1. PtIr₃ (I-4m2, #119): ML-HSE06 hybrid DFT predicted energy gap 0.0 eV
2. LiSrP3O9 (P-1): ML-GW (G0W0@r2SCAN) predicted energy gap 9.5 eV
3. Zn2SeS (P63mc): ML-HSEsol predicted energy gap 2.8 eV
4. TbB₃O₆ (R3c, #161): ML-HSE06 hybrid DFT (remark: 4f levels left out) predicted energy gap 7.1 eV
5. RbTaCu₂Se₇S₂₁ (P1, #1): ML-DD-r2SCANH with spin-orbit coupling predicted energy gap 2.1 eV
6. Cs₈AlIn₇Te₁₆ (I4/mcm, #140): ML-DD-RSH-CAM with spin-orbit coupling predicted energy gap 2.3 eV
7. C₂₈H₃₀N₄NiO₈ (P-1, #2): ML-DD-r2SCANH with spin-orbit coupling predicted energy gap 4.9 eV
8. HfTe₈Pb₃O₂₄ (C2/m, #12): ML-DD-RSH-CAM with spin-orbit coupling predicted energy gap 4.6 eV
9. Sr₃AuGe₃ (C2/m, #12): ML-HSE06 hybrid DFT predicted energy gap 0.0 eV
10. NaYGeO₄ (P6₃, #173): ML-DD-RSH-CAM predicted energy gap 7.6 eV
11. EuBO3 (R-3c): ML-HSE06 hybrid DFT predicted energy gap 2.7 eV
12. VAgAs (P-62m, #189): ML-HSE06 hybrid DFT predicted energy gap 0.0 eV
13. MgTe₃O₈ (C2/c, #15): ML-DD-r2SCANH with spin-orbit coupling predicted energy gap 4.4 eV
14. C16H18FN (C2): ML-DD-RSH-CAM with r2SCAN's spin-orbit coupling predicted energy gap 6.5 eV
15. Cu2VWTe5 (P3): ML-HSE06 hybrid DFT predicted energy gap 0.0 eV
16. Sc₃BTeSe₈ (P31m, #157): ML-HSE06 hybrid DFT predicted energy gap 1.3 eV
17. TlTaBr3Cl3 (R3m): ML-HSE06 hybrid DFT predicted energy gap 2.9 eV
18. La₂Hf₂AlInSe₁₀ (P2₁, #4): ML-evGW0 predicted energy gap 2.1 eV
19. Rb₆S₅ (P3m1, #156): ML-HSE06 hybrid DFT predicted energy gap 2.4 eV
20. LaTm₈Ga₇O₂₄ (Cc, #9): ML-HSE06 hybrid DFT (remark: 4f levels left out) predicted energy gap 5.9 eV
21. Ba₄SbOTe (Cmcm, #63): ML-HSE06 hybrid DFT predicted energy gap 0.0 eV
22. GaBr₂F (Pnna, #52): ML-HSE06 hybrid DFT predicted energy gap 4.5 eV
23. ZnInGaAs₂S (Cm, #8): ML-HSE06 hybrid DFT predicted energy gap 1.2 eV
24. Ba₂MgIrO₆ (Fm-3m, #225): ML-HSE06 hybrid DFT predicted energy gap 1.6 eV
25. La₃Ag₃Sb₄ (P2, #3): ML-HSE06 with spin-orbit coupling predicted energy gap 0.3 eV
26. Ce₂Sc₃Te₁₅ (Cmcm, #63): ML-HSE06 hybrid DFT predicted energy gap 0.0 eV
27. RbTlGe2S2O12 (R32): ML-DD-r2SCANH with spin-orbit coupling predicted energy gap 5.2 eV
28. NaBiF4 (I4/mcm): ML-HSE06 hybrid DFT predicted energy gap 5.9 eV
29. BaAl2SiS6 (P1): ML-HSE06 hybrid DFT predicted energy gap 4.2 eV
30. Mg₂Cr₆Fe₃Ge₇ (P-1, #2): ML-HSE06 hybrid DFT predicted energy gap 0.0 eV
31. hexagonal KLiSO₄: ML-GW (G0W0@HSE06) predicted energy gap 10.0 eV
32. Ba₄Ta₂₅O₄₀ (P2/m, #10): ML-HSE06 hybrid DFT predicted energy gap 0.0 eV